Compound, Theory, Interfacial energy [J/m2]
Hf5Sn3/CdS(10-10), ML-r²SCAN, -0.48
ScRe2/SiGe(001), ML-r²SCAN, 0.29
ZrSi2 on AlGaN2(000-1), ML-r²SCAN, 0.45
WSi2/BAs(001), ML-r²SCAN, 1.92
Zr3Cu4Si2/GaSb(001), ML-r²SCAN, 0.61
ScRh/F-terminated diamond(111), ML-r²SCAN, -4.90
"W5Si3 on Si(111), with segregated Ga", ML-r²SCAN, 1.30
TiIr3/GaN(000-1), ML-r²SCAN, 1.59
Zr2Pd/Cd2SeTe(110), ML-r²SCAN, -0.04
LaZn4/AlGaN2(10-10), ML-r²SCAN, 0.82
V2AlC on Ge(001), ML-r²SCAN, 0.84
Be4B on AlGaN2(0001), ML-r²SCAN, -0.17
NbPtSi on InAlAs2(001), ML-r²SCAN, 1.23
PdTe2 on BP(001), ML-r²SCAN, 0.89
TiGe2/α-Ga2O3(11-20), ML-r²SCAN, -2.10
TiZn3/c-BN(001), ML-r²SCAN, 3.12
Rh2Si/ZnO(0001), ML-r²SCAN, 1.02
LaOs2/ZnS(001), ML-r²SCAN, -1.66
Y2C/F-terminated diamond(111), ML-r²SCAN, -6.10
Mg5Ga2/InGaAs2(110), ML-r²SCAN, 0.18
V2Ga5 on AlGaSb2(001), ML-r²SCAN, 1.10
HfC/ZnTe(110), ML-r²SCAN, 0.98
ScGa/Ga2AsP(001), ML-r²SCAN, -0.40
ZrSi2/AlN(000-1), ML-r²SCAN, 1.74
HfZn2 on c-BN(001), ML-r²SCAN, 2.92
ScAu/BP(001), ML-r²SCAN, 0.50
LaRh2/Si(111), ML-r²SCAN, -1.14
LaZn/InGaP2(001), ML-r²SCAN, -2.05
Nb3Rh on InP(110), ML-r²SCAN, 0.20
"Ti2Pd/Si(001), with interfacial Ca", ML-r²SCAN, 0.04
Ag on c-BN(001), ML-r²SCAN, 5.07
BeAu/Si(001), ML-r²SCAN, 0.89